In place of calculations or measurements, all entries below give a machine-learned model's estimate of what the named method would yield. Some random noise has been added.

Going by ML-predicted HSE06, the binding energy of the complex for neutral pair from neutral constituents (energy cost of separating the pair) for an interstitial cobalt atom neighboring an interstitial silver atom in α-germanium should be about 0.7 eV.
The association energy (positive means attraction) for neutral pair from neutral constituents for the (Ga_Si–Na_i) defect complex in zincblende SiGe (compositionally ordered alloy), according to ML-predicted HSE06, is 1.5 eV.
The binding energy (positive if they attract) (between neutral defects) obtained with ML-predicted HSE06 for the N-Be pair (N_{Si}–Be_{Ge}) in zincblende SiGe (F-43m, modeled as an ordered alloy) is about 1.44 eV.
System: the (Co(Ge) + Nb(i)) complex in α-Ge; functional: ML-predicted HSE06; binding energy (positive if bound) for neutral defects: 2.0 eV.
Checked the ML-predicted HSE06 complex binding energy for neutral pair from neutral constituents (isolated defects minus complex) for the Be_{Si}–Zr_{Si} pair in diamond cubic Si (No. 227) and got 1.91 eV.
Modelling a defect pair of Mg substituting for Ge and O substituting for Si in zinc-blende SiGe (ordered alloy phase) with ML-predicted HSE06, one finds that the E_bind for neutral pair from neutral constituents (energy released on pairing) is about 3.62 eV.
Density functional theory with ML-predicted HSE06 puts the binding energy (positive if they attract) (between neutral defects) for Ni on Ge's site next to interstitial W in zinc-blende SiGe (F-43m, an ordered alloy) at about 1.80 eV.
Note on the N3V cluster in diamond-cubic germanium with the palladium interstitial attached: trap binding energy (last interstitial only, all species neutral, positive if trapped) with ML-predicted HSE06 is about 1.92 eV.
For Na on Si's site next to Zn on Ge's site in zinc-blende SiGe (F-43m, an ordered alloy), the ML-predicted HSE06 association energy (neutral defects, > 0 is attractive) is 1.75 eV.
